Estimated by a model fitted to DFT

nickel disilicide (Fm-3m), Y–vacancy pair moving on the Ni sublattice, fluorite-type by ML-predicted r2SCAN → migration barrier 3.38 eV
yttrium aluminum garnet (Ia-3d), Ga_i diffusion, garnet, 1- charge state by ML-predicted r2SCAN → migration barrier 0.73 eV
LaAlO3 (R-3c), Hf migration by the interstitial mechanism, rhombohedral, charge +2 by ML-predicted r2SCAN → migration barrier 1.63 eV
aluminium oxide (R-3c), Sb–vacancy pair moving on the Al sublattice, corundum, 1- charge state by surrogate r2SCAN → migration barrier 2.79 eV
silicon carbide (P63mc), Cu–vacancy pair moving on the C sublattice, 4H, 1- charge state by ML-predicted r2SCAN → migration barrier 4.56 eV
lithium tantalate (R3c), Au_i diffusion, rhombohedral, 1- charge state by ML-predicted r2SCAN → migration barrier 1.24 eV
germanium oxide (P3121), Br–vacancy pair moving on the O sublattice, α-quartz, 3+ charge state by estimated r2SCAN → migration barrier 2.67 eV
cobalt disilicide (Fm-3m), Zn–vacancy pair moving on the Si sublattice, fluorite-type by ML-estimated r2SCAN → migration barrier 1.92 eV
magnesia, Re_i diffusion, neutral charge state by ML-estimated HSE06 → migration barrier 0.93 eV
C (Fd-3m), Fe migration by the vacancy mechanism, diamond-cubic, on C's site, paired with a vacancy of C, charge -2 by ML-HSE06 → migration barrier 7.33 eV
cadmium telluride, W_i diffusion, 2+ charge state by surrogate r2SCAN → migration barrier 0.79 eV
boron arsenide (F-43m), Nb–vacancy pair moving on the B sublattice, zinc-blende, 1- charge state by estimated r2SCAN → migration barrier 3.76 eV
germanium, Sr–vacancy pair moving on the Ge sublattice, 4- charge state by surrogate r2SCAN → migration barrier 2.23 eV
yttrium oxyfluoride (R-3m), Zr–vacancy pair moving on the Y sublattice, rhombohedral, 2- charge state by estimated HSE06 → migration barrier 3.26 eV
Ir (Fm-3m), Ga migration by the vacancy mechanism, fcc, on Ir's site, paired with a vacancy of Ir by surrogate r2SCAN → migration barrier 2.36 eV
tantalum mononitride (P-6m2), F–vacancy pair moving on the Ta sublattice, WC-type by ML-predicted r2SCAN → migration barrier 3.41 eV
zinc(II) sulfide (F-43m), Nb–vacancy pair moving on the Zn sublattice, zinc-blende, neutral charge state by ML-predicted r2SCAN → migration barrier 1.65 eV
Si3N4 (P63/m), Sc migration by the interstitial mechanism, β-phase, charge +3 by ML-estimated r2SCAN → migration barrier 0.35 eV
Si (Fd-3m), Li migration by the vacancy mechanism, diamond-cubic, on Si's site, paired with a vacancy of Si, charge -2 by estimated r2SCAN → migration barrier 1.67 eV
GaAs (F-43m), Ta migration by the interstitial mechanism, zinc-blende, charge +1 by ML-estimated r2SCAN → migration barrier 1.59 eV
titanium disilicide (Fddd), O_i diffusion, C54 by estimated r2SCAN → migration barrier 1.05 eV
titania (P42/mnm), Pd_i diffusion, rutile, 4+ charge state by surrogate r2SCAN → migration barrier 1.67 eV
cobalt (P63/mmc), Li–vacancy pair moving on the Co sublattice, hcp by surrogate r2SCAN → migration barrier 0.85 eV
aluminum arsenide, N_i diffusion, 2- charge state by estimated HSE06 → migration barrier 1.39 eV